Rough figures, taken from calculations and perturbed at random.

Note on largely disordered MoTl/a-HfO2, interfacial oxygen 4.5 nm⁻² (remark: a learned potential made the glass): work of separation with slabs frozen at the interface geometry with approximate r²SCAN is 2.11 J m-2.
Estimated work of separation with slabs frozen at the interface geometry for Ti3Tl/a-HfO2 (remark: a learned potential made the glass) (approximate r²SCAN): 2.9 J m-2.
The value we adopt for the approximate r²SCAN work of separation with slabs frozen at the interface geometry of crystalline VC on amorphous ZrO2 with 4.5 O/nm² between them (remark: a learned potential made the glass) is about 3.9 J m-2.
The work of separation with slabs frozen at the interface geometry obtained with approximate r²SCAN for Zr3W/a-HfO2 (remark: a learned potential made the glass) is about 3.7 J m-2.
Approximate r²SCAN work of separation with slabs frozen at the interface geometry for crystalline CdPt/a-HfSiO4, interfacial oxygen 2 nm⁻² (remark: a learned potential made the glass): about 1.70 J m-2.
For crystalline Ti3ZrC4/a-HfO2, interfacial oxygen 7 nm⁻² (remark: a learned potential made the glass), we find the approximate r²SCAN work of separation with slabs frozen at the interface geometry to be 3.5 J m-2.
The approximate r²SCAN value of the work of separation with slabs frozen at the interface geometry for crystalline W3Al/a-HfO2 (remark: a learned potential made the glass) is about 3.17 J m-2.
System: a Re(10-10) contact to ML ZrS2 (remark: the sheet didn't stay whole); functional: approximate r2SCAN+rVV10; unrelaxed interfacial cleavage energy: 3.07 J m-2.
Within the approximate r2SCAN+rVV10 approximation, the unrelaxed interfacial cleavage energy for a Sb(0001) contact to ML SnSe2 takes the value 0.55 J m-2.
Entry for largely disordered BeMo/a-ZrO2, interfacial oxygen 2 nm⁻² (remark: a learned potential made the glass): approximate r²SCAN work of separation with slabs frozen at the interface geometry = about 3.2 J m-2.
Estimated unrelaxed interfacial cleavage energy for a 1T-TaS2 contact to ML MoSSe (S side down) (approximate r2SCAN+rVV10): about 0.6 J m-2.
Method: approximate r2SCAN+rVV10; property: unrelaxed interfacial cleavage energy; structure: monolayer PtSe2 on Al(110); value: 0.7 J m-2.
If you need the unrelaxed interfacial cleavage energy for monolayer WSSe (S side down) on NiAl(110), approximate r2SCAN+rVV10 gives 0.32 J m-2.
